Machine-learning estimates, not calculations

polar orthorhombic HfO2, Mg at a site normally held by Hf directly beside As substituting for Hf | estimated HSE06 (remark: shallow levels aren't counted) | -1/-3 charge-state transition energy above the VBM: 3.67 eV